Surrogate-model predictions for known or invented materials.

LuTaO4 (lutetium orthotantalate) (#60), O monovacancy, growth conditions most conducive to defect formation by ML-r2SCAN with HSE06 band edges (remark: further charges may be stable) → defect formation energy with EF halfway between the VBM and CBM -0.05 eV
LaLuO3/KNbO3 heterojunction, coherently strained to (001)-oriented Ba0.5Sr0.5Hf0.75Ti0.25O3 by an ML model of a dielectric-dependent hybrid+SOC (remark: this method failed a lab check) → valence band offset of LaLuO3 with respect to KNbO3 0.09 eV